Output of a DFT surrogate for materials that may not exist.

Compound	Space group	Case	Theory	Remark	ΔE_f(q = +1) with the Fermi energy at the VBM [eV]
barium arsenate	#166	H_{i} center, defect formation energy minimized over growth conditions	ML-r2SCAN with HSE06 band edges	further charges may be stable	-2.32